# Surrogate-model predictions for real and hypothetical materials (not simulated directly)

With ML-r²SCAN, quasi-harmonic to first order, we obtain for cubic Na3Li3Co2F12 in Ia-3d a r²SCAN orientation-averaged coefficient of linear thermal expansion at 300 K of 28.2 ppm/°C.